Surrogate-model predictions

ML-predicted r²SCAN+rVV10 predicts that Cr3C2(100) grown on AlInP2(112) [zincblende (110)] (remark: this method failed a lab check: work of separation) has a work of separation of 2.87 J/m².
ML-predicted r²SCAN+rVV10 gives Fm-3m KBr(110) on Fm-3m CaF2(110) a work of separation of 0.46 J/m².
ML-predicted r²SCAN+rVV10 predicts that the Cd(0001)–β-NaFeO2-structured LiGaO2(100) interface (remark: this method failed a lab check: a work of adhesion's change between two substrates) has a work of separation of 1.12 J/m².
ML-predicted r²SCAN+rVV10 predicts that Mo2B(101) grown on MnPd(110) has a work of separation of 3.7 J/m².
ML-predicted r²SCAN+rVV10 gives Al(001) on CaO(001) (rock salt structure) (remark: this method failed a lab check: a work of adhesion's change between two substrates) a work of separation of 0.8 J/m².
ML-predicted r²SCAN+rVV10 predicts that P63/mmc InSe(0001) on I-42d CdSnP2(110) has a work of separation of 0.21 J/m².
ML-predicted r²SCAN+rVV10 gives the Be(0001)–Zr-ended 211 MAX-structured Zr2SnC(0001) interface (remark: this method has passed no lab check, and failed one on pairs that react) a work of separation of 3.84 J/m².
ML-predicted r²SCAN+rVV10 predicts that RbN3(001) grown on SrS(100) has a work of separation of 0.46 J/m².
ML-predicted r²SCAN+rVV10 predicts that Sr2Ge(100) grown on MgTe2(100) has a work of separation of 2.23 J/m².
ML-predicted r²SCAN+rVV10 predicts that Cmcm Pd3S(111) on Fm-3m LaS(100) has a work of separation of 2.38 J/m².
ML-predicted r²SCAN+rVV10 predicts that F-43m BAs(111)B on P63mc InN(0001)A has a work of separation of 4.07 J/m².
ML-predicted r²SCAN+rVV10 predicts that Fm-3m YB12(100) on P-3m1 AgScSe2(10-14) (remark: this method failed a lab check: work of separation) has a work of separation of 1.13 J/m².
ML-predicted r²SCAN+rVV10 gives BaAg5(11-21) grown on Bi2Ir2O7(100) a work of separation of 1.86 J/m².
ML-predicted r²SCAN+rVV10 predicts that the Li(110)–TiO2(100) (rutile type) interface (remark: this method failed a lab check: a work of adhesion's change between two substrates) has a work of separation of 1.81 J/m².
ML-predicted r²SCAN+rVV10 gives P42/mnm MgSb2O6(001) on P4/nmm BaHfN2(001) a work of separation of 1.54 J/m².
ML-predicted r²SCAN+rVV10 gives Fd-3m LiGa(111) on Fm-3m Ir2P(110) a work of separation of 2.59 J/m².